SiO2-La2O3-Sc2O3 glass (molar ratio 68.4:23.7:7.9) by ML-r2SCAN (remark: a learned potential made the glass) => predicted band gap including tail states 4.53 eV
ZrCu3 (space group P63/mmc, No. 194) by ML-r2SCAN => ħω_p 4.08 eV
AlRh3/a-HfSiO4 by ML-r2SCAN (remark: a learned potential made the glass) => work of separation with slabs frozen at the interface geometry 1.20 J/m2
YGe3N5 (space group P-6m2, No. 187), Ge vacancy, defect formation energy minimized over growth conditions by ML-r²SCAN with HSE06 band edges (remark: further charges may be stable) => formation energy ΔEf with the Fermi level at the center of the bandgap 4.73 eV
Co89Si7Fe4 glass by ML-r2SCAN (remark: a learned potential made the glass) => E_form 0.04 eV per atom
Zr3CN2 (space group R3m, No. 160) by ML-r2SCAN => shear modulus G 170 GPa
Ni(111) on TeO2(101) (paratellurite structure) by ML-r²SCAN+rVV10 (remark: this method failed a lab check) => W_sep 1.16 J/m2
Na2ZrMo3O12 (space group C2/c, No. 15) by ML-r2SCAN => hole mass 5.6 m_0
BeSiO3 (space group P21/c, No. 14), pair of Be_Si and Si_Be antisite defects, charge: 0 by ML-r2SCAN => formation energy of a pair of neighbouring anti-site defects 1.67 eV
CdF2 (111) deposited on hexagonal ZnS (0001)A [4H polytype] by ML-r²SCAN+rVV10 (remark: this method failed a lab check) => W_sep 0.85 J/m2
Sr4BaO5 (310) surface (space group I4/m, No. 87), from the bulk band edges by ML-HSE06 => IP 4.33 eV
C24H24MnOs2O8 (space group P-1, No. 2) by ML-r²SCAN+rVV10 => hole mass 28.2 m_0
Mg2MoO5 (space group P-1, No. 2) by ML-PBEsol+U => ion-clamped dielectric constant 3.63
TlCuSe2 (121) surface (space group Pmmm, No. 47) by ML-r2SCAN => work function Φ 4.94 eV
Ca2FeO3Br (001) surface (space group P4/nmm, No. 129) by ML-r²SCAN+U+rVV10 => IP 6.94 eV
SiAlPb5SbO16 (space group Cmm2, No. 35) by ML-r²SCAN+U => predicted band gap 0.37 eV